{"compound": "Cl1 O3 Se1 Tm1", "space_group": "R-3c", "system": "at a temperature of 300 K", "method": "ML-r²SCAN", "isotope-pure lattice thermal conductivity (LTC) [W/(m·K)]": 2.6}
{"compound": "Ag2 Ca4 S1 Se4", "space_group": "P-43m", "system": "at a temperature of 300 K", "method": "ML-r²SCAN", "isotope-pure lattice thermal conductivity (LTC) [W/(m·K)]": 1.1}
{"compound": "RaGeTeO6", "space_group": "P-6c2", "method": "ML-r²SCAN", "average LTC at room temperature excluding isotope scattering, from r2SCAN Boltzmann transport calculations [W/(m·K)]": 9}
{"compound": "Al1 Cr1 S4 Sr1", "space_group": "Imma", "system": "at a temperature of 300 K", "method": "ML-r²SCAN", "isotope-pure lattice thermal conductivity (LTC) [W/(m·K)]": 4}
{"compound": "Ge2 Ir2 Li2 S6 Zn1", "space_group": "P1", "system": "at a temperature of 300 K", "method": "ML-r2SCAN+rVV10", "isotope-pure lattice thermal conductivity (LTC) [W/(m·K)]": 7}
{"compound": "Ca1 Li1 Lu1 Mg3 N4", "space_group": "P2_1/m", "system": "temperature: 300", "method": "ML-r2SCAN+rVV10", "average LTC at room temperature excluding isotope scattering, from r2SCAN Boltzmann transport calculations [W/(m·K)]": 7}
{"compound": "Ca3 In2 Sb4", "space_group": "Pnnm", "system": "at a temperature of 300 K", "method": "ML-r2SCAN+rVV10", "isotope-pure lattice thermal conductivity (LTC) [W/(m·K)]": 1.3}
{"compound": "Zn2Al3CoO8", "space_group": "R-3m", "system": "at 300 K", "method": "ML-r2SCAN+U", "isotope-pure lattice thermal conductivity (LTC) [W/(m·K)]": 38}
{"compound": "Cu1 F3 H3 Ni2 O3", "space_group": "Pnma", "system": "at a temperature of 300 K", "method": "ML-r²SCAN", "isotope-pure lattice thermal conductivity (LTC) [W/(m·K)]": 6}
{"compound": "Ag1 In1 Mg2 Nb6 Te8", "space_group": "P4_2/m", "system": "at a temperature of 300 K", "method": "ML-r2SCAN+rVV10", "isotope-pure lattice thermal conductivity (LTC) [W/(m·K)]": 0.9}
{"compound": "Bi2 Ir1 O12 Pb1 Si3", "space_group": "P2_13", "system": "temperature: 300", "method": "ML-r²SCAN", "average LTC at room temperature excluding isotope scattering, from r2SCAN Boltzmann transport calculations [W/(m·K)]": 1.2}
{"compound": "Ba4 F4 Ga2 Mn1 Se6", "space_group": "Cmce", "system": "at a temperature of 300 K", "method": "ML-r²SCAN", "isotope-pure lattice thermal conductivity (LTC) [W/(m·K)]": 1.3}
{"compound": "Ge3 Na2 P3", "space_group": "C2/m", "system": "at a temperature of 300 K", "method": "ML-r²SCAN", "isotope-pure lattice thermal conductivity (LTC) [W/(m·K)]": 1.6}
{"compound": "Ca2 Co1 Fe1 O4", "space_group": "P2", "method": "ML-r²SCAN", "average LTC at room temperature excluding isotope scattering, from r2SCAN Boltzmann transport calculations [W/(m·K)]": 5}
{"compound": "As2 Be1 O2 Y2 Zn1", "space_group": "P-4m2", "system": "at a temperature of 300 K", "method": "ML-r²SCAN", "isotope-pure lattice thermal conductivity (LTC) [W/(m·K)]": 7}
{"compound": "Al3 In1 O11 Sn1 Te1", "space_group": "P312", "system": "at a temperature of 300 K", "method": "ML-r²SCAN", "isotope-pure lattice thermal conductivity (LTC) [W/(m·K)]": 15}
{"compound": "Mg1 Se2", "space_group": "C222_1", "system": "temperature: 300", "method": "ML-r2SCAN+rVV10", "average LTC at room temperature excluding isotope scattering, from r2SCAN Boltzmann transport calculations [W/(m·K)]": 5}
{"compound": "Cu1 F6 Pt1", "space_group": "R-3", "system": "temperature: 300", "method": "ML-r²SCAN", "average LTC at room temperature excluding isotope scattering, from r2SCAN Boltzmann transport calculations [W/(m·K)]": 5}
{"compound": "ScAl7N8", "space_group": "Cm", "system": "at 300 K", "method": "ML-r²SCAN", "isotope-pure lattice thermal conductivity (LTC) [W/(m·K)]": 103}
{"compound": "Cd1 N2 Si1", "space_group": "Pna2_1", "system": "at a temperature of 300 K", "method": "ML-r²SCAN", "isotope-pure lattice thermal conductivity (LTC) [W/(m·K)]": 26}
{"compound": "silver yttrium molybdate (YAgMo2O8)", "space_group": "I-4m2", "system": "at a temperature of 300 K", "method": "ML-r²SCAN", "isotope-pure lattice thermal conductivity (LTC) [W/(m·K)]": 1.7}
{"compound": "Nb1 O5 Ta1 Zn1", "space_group": "Pmm2", "system": "at a temperature of 300 K", "method": "ML-r²SCAN", "isotope-pure lattice thermal conductivity (LTC) [W/(m·K)]": 6}
{"compound": "Cl3 Rb1 Zn1", "space_group": "Cmcm", "system": "at a temperature of 300 K", "method": "ML-r²SCAN", "isotope-pure lattice thermal conductivity (LTC) [W/(m·K)]": 0.6}
{"compound": "Au1 O4 Sc1 Zn2", "space_group": "P-3m1", "system": "at a temperature of 300 K", "method": "ML-r²SCAN", "isotope-pure lattice thermal conductivity (LTC) [W/(m·K)]": 17}